Learned estimates of DFT results for real and hypothetical materials (not first-principles results)

Calculations on iron(110) in contact with disilicon dinitride oxide (110) with ML-r2SCAN+rVV10 with HSE06 band edges yield an n-type Schottky barrier height of 3.89 eV. With ML-HSE06+SOC, we obtain for AlAsSb (Sb content 81.25%)/AlAsSb (Sb content 6.25%) on a (001) GaAs substrate (remark: this method failed a lab check) an E$_v$(AlAs$_{0.1875}$Sb$_{0.8125}$) - E$_v$(AlAs$_{0.9375}$Sb$_{0.0625}$) of 0.99 eV. Calculations on cubic beryllium sulfide (110) with a cubic zinc gallate (100) overlayer, coincidence cell 3 with ML-r2SCAN+rVV10 with HSE06 band edges yield an E$_v$(ZnGa$_2$O$_4$) - E$_v$(BeS) of -2.23 eV. Calculations on monoclinic zirconium tritelluride (001) on top of cubic HoTl(110), coincidence cell 4 with ML-r2SCAN+rVV10 (remark: this method failed a lab check) yield an interfacial work of separation of 1.36 J/m². With ML-HSE06, we obtain for a gallium-on-copper substitution in CaCuAs (P6$_3$/mmc) (remark: further charges may be stable) an ε(+/0) − E$_v$ of 0.20 eV. With ML-PBEsol, we obtain for NbCrPt2 (Pbcn) an electron-phonon resistivity at 300 K of 28.1 uOhm cm. Calculations on CoLu on amorphous HfO2 with ML-r2SCAN (remark: a learned potential made the glass) yield an unrelaxed work of separation of 3.38 J/m². Calculations on the rhodium ditelluride/ML MoSSe (Se side down) junction with ML-r2SCAN+rVV10 with HSE06 band edges (remark: this method failed a lab check) yield an n-type Schottky barrier height of 1.19 eV. With ML-r2SCAN, we obtain for a largely disordered BaRu/amorphous hafnium oxide gate stack, with 7 O/nm² at the interface (remark: a learned potential made the glass) an unrelaxed work of separation of 2.74 J/m². With ML-r2SCAN, we obtain for a solid solution of boron in aluminum at a temperature of 900 K a free energy of grain boundary segregation of -0.75 eV. With ML-r2SCAN+rVV10 with HSE06 band edges, we obtain for the copper(111)/ML tungsten diselenide junction (remark: this method failed a lab check) an n-type Schottky barrier height of 0.65 eV. With ML-r2SCAN+rVV10, we obtain for thallium(0001) in contact with Zr-terminated calcium zirconate (010) (remark: this method failed a lab check) an interfacial work of separation of 0.61 J/m². With ML-r2SCAN+rVV10, we obtain for Nb$_2$SeS$_2$ (R$\bar{3}$m) a formation enthalpy of -1.11 eV per atom. With ML-r2SCAN+U, we obtain for Ba$_4$Y$_2$NiF$_{16}$ (P$\bar{4}$m2) a formation enthalpy of -3.92 eV per atom. Calculations on a bromine-on-oxygen substitution in SrCa$_5$O$_6$ (C2/m) with ML-HSE06 (remark: further charges may be stable) yield an ε(+/0) − E$_v$ of 5.18 eV. Calculations on a largely disordered AlIr/amorphous silica gate stack with ML-r2SCAN (remark: a learned potential made the glass) yield an unrelaxed work of separation of 1.59 J/m². Calculations on a-HfO₂ with a crystalline NbIrN₂ overlayer, with 4.5 O/nm² at the interface with ML-r2SCAN (remark: a learned potential made the glass) yield an unrelaxed work of separation of 4.18 J/m². With ML-r2SCAN+rVV10 with HSE06 band edges, we obtain for a scandium-on-bismuth substitution in Y$_3$Au$_3$Bi$_4$ (I$\bar{4}$3d) (at the defect's most favorable μ limit) (remark: further charges may be stable) a defect formation energy at mid-gap of 2.27 eV. With ML-HSE06+SOC, we obtain for In0.625Al0.375As/Cd0.375Mg0.625S0.4375Se0.5625 on InP(001) (remark: this method failed a lab check) an E$_c$(Cd$_{0.375}$Mg$_{0.625}$S$_{0.4375}$Se$_{0.5625}$) - E$_c$(In$_{0.625}$Al$_{0.375}$As) of 0.21 eV. Calculations on Y in Ta at 700 K with ML-r2SCAN yield a free energy of grain boundary segregation of -0.94 eV. Calculations on amorphous Zr91Ta9 oxynitride with 40% N with ML-r2SCAN+rVV10 (remark: a learned potential made the glass) yield a Young modulus of 150 GPa. With ML-r2SCAN+rVV10, we obtain for FrK2Ag3Sb2 (P-3) (remark: without LO-TO splitting) a highest Γ-point phonon frequency of 183 cm⁻¹. Calculations on the (110) facet of Mg$_2$NiRu$_5$B$_2$ (P4/mbm) with an ML model of the study of adsorption in HSE06+D4 (starting from r2SCAN's structures) yield an energy of adsorption of hydrogen from D4-corrected HSE06 of -1.12 eV. With ML-r2SCAN+U, we obtain for PuCu3Re4O16 (P21/c) a G of 32.4 GPa.